Surrogate-model predictions for real and hypothetical materials (not calculations).

Pm-3m PrMg(111) on R-3m Sr3P2O8(0001); ML-r2SCAN+rVV10 (remark: this method failed a lab check); work of separation (WoS): 0.91 J/m²
SrMg(110) [Pm-3m]/HfGeTe4(010) [Cmc21] interface; ML-r2SCAN+rVV10 (remark: this method failed a lab check); work of separation (WoS): 1.18 J/m²
calcium magnesium nitride (0001) [P-3m1]/InSiTe3(0001) [P-31m] interface; ML-r2SCAN+rVV10 (remark: this method failed a lab check); work of separation (WoS): 0.50 J/m²
hafnium(10-10) [P63/mmc]/zinc sulfide (100) [F-43m] interface; ML-r2SCAN+rVV10 (remark: this method failed a lab check); work of separation (WoS): 2.95 J/m²
titanium trialuminide (101) [I4/mmm]/silica(01-11) [P3221] interface; ML-r2SCAN+rVV10 (remark: this method failed a lab check); work of separation (WoS): 1.89 J/m²
NdGa2(0001) [P6/mmm]/CZTS(100) [I-4] interface, coincidence cell 2; ML-r2SCAN+rVV10 (remark: this method failed a lab check); work of separation (WoS): 2.81 J/m²
trititanium aluminide (10-10) [P63/mmc]/tungsten diboride (0001) [P63/mmc] interface; ML-r2SCAN+rVV10 (remark: this method failed a lab check); work of separation (WoS): 5.53 J/m²
yttrium disilicide (10-11) [P6/mmm]/gallium arsenate (0001) [P3121] interface; ML-r2SCAN+rVV10 (remark: this method failed a lab check); work of separation (WoS): 1.36 J/m²
P4/nmm SmSF(001) on Fd-3m Ge(110), fit 4; ML-r2SCAN+rVV10 (remark: this method failed a lab check); work of separation (WoS): 0.82 J/m²
Pnma YCuS2(100) on Pnma Ca2GeO4(010); ML-r2SCAN+rVV10 (remark: this method failed a lab check); work of separation (WoS): 1.18 J/m²
Fm-3m PtSn2(111) on Fm-3m ZrN(100); ML-r2SCAN+rVV10 (remark: this method failed a lab check); work of separation (WoS): 1.38 J/m²
cadmium diarsenide (110) [I4122]/Zn2PN3(100) [Cmc21] interface; ML-r2SCAN+rVV10 (remark: this method failed a lab check); work of separation (WoS): 0.87 J/m²